Estimates for ideal, clean interfaces

Fm-3m Al(111) on R-3 MgPdF6(01-12) by ML-r2SCAN+rVV10 (remark: this method failed a lab check: work of separation) => separation work 4.09 J/m2
cubic Yb(100)/perovskite NdScO3(100) by ML-r2SCAN+rVV10 (remark: this method failed a lab check: work of separation) => separation work 1.39 J/m2
tetragonal PtS(101)/monoclinic SrGeO3(10-1) by ML-r2SCAN+rVV10 => separation work 0.71 J/m2
tetragonal Ti2N(110)/D022 NbGa3(112) by ML-r2SCAN+rVV10 => separation work 3.48 J/m2
HfN(110) (rock salt structure)/AgMg(110) interface by ML-r2SCAN+rVV10 (remark: this method has passed no lab check, and failed one on pairs that react) => ideal work of separation (W_sep) 2.59 J/m2
tetragonal Sn(110)/SnSe(100) (Pnma) by ML-r2SCAN+rVV10 (remark: this method failed a lab check: work of separation) => separation work 0.46 J/m2
F-43m GaP(110) on I4/mmm Tb2O2Te(101) by ML-r2SCAN+rVV10 => separation work 0.72 J/m2
cubic NbC(100)/hexagonal NbB2(10-11) by ML-r2SCAN+rVV10 => separation work 2.26 J/m2